ML estimates for possibly hypothetical materials (not first-principles results).

When Lu5Ni2In4 in P2 is calculated with ML-r²SCAN, the average linear thermal expansion coefficient at 300 K is 12.8 10⁻⁶/K.

When Mn2Ru3In4 in P-3m1 is calculated with ML-r²SCAN, quasi-harmonic to first order, the r2SCAN-calculated average linear thermal expansivity at T = 300 K is 13.1 10⁻⁶/K.

When Mn3Ge2Au in P-3 is calculated with ML-r²SCAN, quasi-harmonic to first order, the r2SCAN-calculated average linear thermal expansivity at T = 300 K is 18.3 10⁻⁶/K.

We ran ML-r²SCAN, quasi-harmonic to first order on ScReSi in Pnma and found that its r2SCAN-calculated average linear thermal expansivity at T = 300 K is 6.7 10⁻⁶/K.